Neural-network predictions (not first-principles results):

ML-r2SCAN+rVV10 gives the silver aluminum sulfide Ag5AlS4 [P2_12_12_1, No. 19] an effective mass of a hole (m*h) of 1.5 m_0. ML-r2SCAN+rVV10 predicts that the radium bismuth hydride Ra2BiH [P4/nmm, No. 129] has an effective mass of a hole (m*h) of 0.5 m_0. ML-r2SCAN+rVV10 predicts that K4Ga2CuSe5S18 [P-1, No. 2] has an effective mass of a hole (m*h) of 7 m_0. ML-r2SCAN gives the tin niobium oxide SnNb8O21 [P2/c, No. 13] an effective mass of a hole (m*h) of 5 m_0. ML-r2SCAN gives the lithium yttrium titanium oxide LiYTiO4 [Pbcm, No. 57] an effective mass of a hole (m*h) of 3.0 m_0. ML-r2SCAN gives the calcium magnesium phosphide CaMg2P2 [P-3m1, No. 164] an effective mass of a hole (m*h) of 0.6 m_0. ML-r2SCAN gives the actinium scandium iridium oxide AcScIrO6 [P312, No. 149] an effective mass of a hole (m*h) of 5 m_0. an ML model of a calculation of effective masses (r2SCAN on HSE06's structure, without spin-orbit coupling) predicts that the lithium cadmium oxide Li2Cd3O4 [C2/m, No. 12] has a direction-averaged hole mass of 1.4 m_0. ML-r2SCAN+rVV10 gives Si20H14S2 [C2/c, No. 15] an effective mass of a hole (m*h) of 1.1 m_0. ML-r2SCAN+rVV10 predicts that the sodium zirconium bismuth chloride NaZrBiCl6 [C2, No. 5] has an effective mass of a hole (m*h) of 5 m_0. ML-r2SCAN gives Mg2BiSbO6 [R3, No. 146] an effective mass of a hole (m*h) of 2.2 m_0. ML-r2SCAN+U+rVV10 gives CuCo2(PO4)2 [P-1, No. 2] an effective mass of a hole (m*h) of 6 m_0. ML-r2SCAN+rVV10 predicts that Cs3Na2I3Cl2 [I4/mmm] has an effective mass of a hole (m*h) of 3.1 m_0. ML-r2SCAN predicts that K3Rb2Ga3Cl2F14 [R-3m, No. 166] has an effective mass of a hole (m*h) of 18 m_0. ML-r2SCAN predicts that the lanthanum lead tungsten oxide La2PbWO8 [I-4, No. 82] has an effective mass of a hole (m*h) of 5 m_0. ML-r2SCAN gives the cesium gold iodide Cs5Au4I [P4/mmm, No. 123] an effective mass of a hole (m*h) of 0.4 m_0. ML-r2SCAN+U gives the scandium plutonium oxide Sc6PuO12 [R-3, No. 148] an effective mass of a hole (m*h) of 13 m_0. ML-r2SCAN+rVV10 gives Sb2OS2 [Cmc2_1, No. 36] an effective mass of a hole (m*h) of 0.5 m_0. ML-r2SCAN+rVV10 gives the cesium silver chloride Cs2Ag3Cl5 [C2/m, No. 12] an effective mass of a hole (m*h) of 2.2 m_0. ML-r2SCAN predicts that the scandium fluoride ScF2 [P2_1/c, No. 14] has an effective mass of a hole (m*h) of 5 m_0. ML-r2SCAN predicts that the copper yttrium plutonium sulfide Cu4YPu3S8 [R-3m, No. 166] has an effective mass of a hole (m*h) of 3 m_0. ML-r2SCAN predicts that the rubidium mercury protactinium fluoride RbHg2PaF8 [I-4m2, No. 119] has an effective mass of a hole (m*h) of 5 m_0. ML-r2SCAN+rVV10 gives the cesium barium iodide CsBaI3 [Cmcm, No. 63] an effective mass of a hole (m*h) of 2.3 m_0. ML-r2SCAN gives La3Sb5S12 [I-43m] an effective mass of a hole (m*h) of 3 m_0. ML-r2SCAN+rVV10 predicts that the potassium beryllium tin selenide K2BeSnSe4 [I-4, No. 82] has an effective mass of a hole (m*h) of 0.8 m_0. ML-r2SCAN+U gives the manganese gallium cobalt fluoride Mn4Ga6CoF24 [I-4, No. 82] an effective mass of a hole (m*h) of 23 m_0. ML-r2SCAN predicts that K8Cr3SO16 [Pnma, No. 62] has an effective mass of a hole (m*h) of 26 m_0. ML-r2SCAN predicts that ordered Sn0.5Ge0.5F3 [C2/c, No. 15] has an effective mass of a hole (m*h) of 2.9 m_0. ML-r2SCAN+rVV10 gives Ag2CdSBr2 [Cmc21] an effective mass of a hole (m*h) of 2.1 m_0. ML-r2SCAN+U predicts that the silver cobalt fluoride AgCoF4 [P-1, No. 2] has an effective mass of a hole (m*h) of 7 m_0. ML-r2SCAN gives the lanthanum plutonium oxide La3PuO8 [Cmcm, No. 63] an effective mass of a hole (m*h) of 2.9 m_0. ML-r2SCAN+U gives YCuSeO5 [Pnma] an effective mass of a hole (m*h) of 5 m_0.